Estimated by a model fitted to DFT

At the ML-r2SCAN+rVV10 level, monoclinic NdCuS2(001) on a rhombohedral Bi2GeTe4(0001) substrate shows a work of separation (WoS) of 0.3 J m⁻².

According to ML-r2SCAN+rVV10, P63/mmc Hf2S(10-12) on Fm-3m HoN(100) (remark: this method failed a lab check: work of separation) has a work of separation (WoS) of 2.7 J m⁻².

According to ML-r2SCAN+rVV10, kagome CoSn(10-10) on a L21 Co2FeSi(110) substrate has a work of separation (WoS) of 3.4 J m⁻².

According to ML-r2SCAN+rVV10, monoclinic YTaO4(001) on a hexagonal YCuO2(10-10) substrate has a work of separation (WoS) of 1.2 J m⁻².

According to ML-r2SCAN+rVV10, Cmcm Zr3AlN(021) on Im-3m Na(100) has a work of separation (WoS) of 1.1 J m⁻².

According to ML-r2SCAN+rVV10, WC-type ZrTe(10-10) on an antiperovskite Na3OCl(110) substrate (remark: this method failed a lab check: work of separation) has a work of separation (WoS) of 0.4 J m⁻².

At the ML-r2SCAN+rVV10 level, P6/mmm ZrB2(10-11) on P6/mmm TaB2(0001) shows a work of separation (WoS) of 4.5 J m⁻².

According to ML-r2SCAN+rVV10, Pt(111)/Ti-terminated orthorhombic perovskite-structured CaTiO3(010) (remark: this method failed a lab check: a work of adhesion's change between two substrates) has an interfacial cleavage energy of 1.4 J m⁻².

According to ML-r2SCAN+rVV10, CsCl-type SmRh(100) on a cubic BN(110) substrate (remark: this method failed a lab check: work of separation) has a work of separation (WoS) of 2.1 J m⁻².

At the ML-r2SCAN+rVV10 level, orthorhombic MoO3(100) on a zircon-type TaBO4(110) substrate shows a work of separation (WoS) of 0.3 J m⁻².

At the ML-r2SCAN+rVV10 level, tetragonal Ba2Nb5O9(001) on a cubic Fe(110) substrate shows a work of separation (WoS) of 2.1 J m⁻².

According to ML-r2SCAN+rVV10, zircon-type ZrSiO4(100) on a hexagonal Si3N4(11-20) substrate has a work of separation (WoS) of 1.4 J m⁻².

At the ML-r2SCAN+rVV10 level, CrB-type NiB(111) on a L12 NbIr3(100) substrate shows a work of separation (WoS) of 4.7 J m⁻².

According to ML-r2SCAN+rVV10, orthorhombic Ta5B6(010) on a cubic ZrRu(111) substrate has a work of separation (WoS) of 5.4 J m⁻².

At the ML-r2SCAN+rVV10 level, R32 Ni3S2(10-11) on I4/mmm ZrAl3(001) shows a work of separation (WoS) of 2.5 J m⁻².

At the ML-r2SCAN+rVV10 level, cubic ScPd3(110) on an orthorhombic LaFeO3(100) substrate (remark: this method failed a lab check: work of separation) shows a work of separation (WoS) of 2.3 J m⁻².

At the ML-r2SCAN+rVV10 level, Pm-3n Mo3Ge(100) on Pm-3m FeRh(110) shows a work of separation (WoS) of 4 J m⁻².

According to ML-r2SCAN+rVV10, orthorhombic TaNi3(001) on a fcc Au(111) substrate has a work of separation (WoS) of 3.3 J m⁻².

According to ML-r2SCAN+rVV10, trigonal Ti2O(0001) on an orthorhombic YCuS2(001) substrate (remark: this method failed a lab check: work of separation) has a work of separation (WoS) of 2.2 J m⁻².

At the ML-r2SCAN+rVV10 level, cubic LaH2(110) on a rhombohedral LiPb(01-12) substrate shows a work of separation (WoS) of 1 J m⁻².

At the ML-r2SCAN+rVV10 level, cubic Ir(100) on a WC-type ZrTe(10-10) substrate shows a work of separation (WoS) of 2.4 J m⁻².

According to ML-r2SCAN+rVV10, Sr(111)/HfO2(100) (polar orthorhombic hafnia type) (remark: this method failed a lab check: a work of adhesion's change between two substrates) has an interfacial cleavage energy of 1.4 J m⁻².

According to ML-r2SCAN+rVV10, tetragonal AlGaAs2(112) [zincblende (110)] on a rhombohedral KYS2(10-14) substrate has a work of separation (WoS) of 0.6 J m⁻².

According to ML-r2SCAN+rVV10, perovskite Ti3AlN(110) on a MoSi2-type TaNi2(001) substrate has a work of separation (WoS) of 4.7 J m⁻².

According to ML-r2SCAN+rVV10, Imm2 Cu2SnTe3(010) on P21/m Ta2Se3(10-1) has a work of separation (WoS) of 0.3 J m⁻².

According to ML-r2SCAN+rVV10, La(001)/Si3N4(10−10) (α-silicon nitride type) (remark: this method failed its lab check) has an interfacial cleavage energy of 3.5 J m⁻².

According to ML-r2SCAN+rVV10, CsCl-type TmTl(110) on a bcc Mo(110) substrate has a work of separation (WoS) of 3.1 J m⁻².

At the ML-r2SCAN+rVV10 level, pyrite-type RuTe2(100) on a half-Heusler YPtSb(100) substrate shows a work of separation (WoS) of 1.4 J m⁻².

According to ML-r2SCAN+rVV10, P63/mmc Os(10-10) on P21/c NdSe2(100) (remark: this method failed a lab check: work of separation) has a work of separation (WoS) of 2.3 J m⁻².

According to ML-r2SCAN+rVV10, tetragonal NbAs(001) on a fcc Pd(110) substrate has a work of separation (WoS) of 4.5 J m⁻².

At the ML-r2SCAN+rVV10 level, face-centered cubic Ag(100) on an orthorhombic PbBr2(001) substrate (remark: this method failed a lab check: work of separation) shows a work of separation (WoS) of 0.6 J m⁻².

According to ML-r2SCAN+rVV10, P213 ZrOS(110) on F-43m CdS(110) has a work of separation (WoS) of 1.2 J m⁻².